# Machine-learning estimates (not simulated directly)

ML-r2SCAN+U gives Cs₂CaCoO₄ (R3m) an electron density of states mass of 16.2 m_e.

ML-r2SCAN predicts that K2Re(CO4)2 (P-3) has an electron density of states mass of 11.9 m_e.

ML-r2SCAN+U predicts that Na₃Al₂CrS₆ (C2/m) has an electron density of states mass of 5.0 m_e.

ML-r2SCAN gives Y₃Zr₉Pt₉Au₃Sb₁₆ (R3m) an electron density of states mass of 1.21 m_e.

ML-r2SCAN+rVV10 gives Sn₃H₃POS₂ (P2₁/c) an electron density of states mass of 1.12 m_e.

ML-r2SCAN+U gives CaMn(BiS₃)₂ (R3̄) an electron density of states mass of 2.8 m_e.

ML-r2SCAN predicts that K₂Sr₃Sb₂F₁₆ (Pbcn) has an electron density of states mass of 2.41 m_e.

ML-r2SCAN+rVV10 gives Zn₂GeF₆ (Fmmm) an electron density of states mass of 1.01 m_e.

ML-r2SCAN gives Ag₃SbS₃ (silver thioantimonite) (R3c) an electron density of states mass of 0.93 m_e.

ML-r2SCAN+rVV10 gives Tl₂Nb₃Br₉ (C2/m) an electron density of states mass of 8.2 m_e.

ML-r2SCAN+rVV10 gives KCeP₂S₇ (C2/c) an electron density of states mass of 16.2 m_e.

ML-r2SCAN+rVV10 predicts that SrYAgTe3 (P21/m) has an electron density of states mass of 0.52 m_e.

ML-r2SCAN+rVV10 gives (C₆H₈N₄)Cl₂ (C2/m) an electron density of states mass of 4.1 m_e.

ML-r2SCAN predicts that ZnPtO₃ (R3̄) has an electron density of states mass of 3.0 m_e.

ML-r2SCAN predicts that ZnGeS4 (P1) has an electron density of states mass of 1.36 m_e.

ML-r2SCAN+rVV10 predicts that Rb4Ce3NpS8 (Amm2) has an electron density of states mass of 1.24 m_e.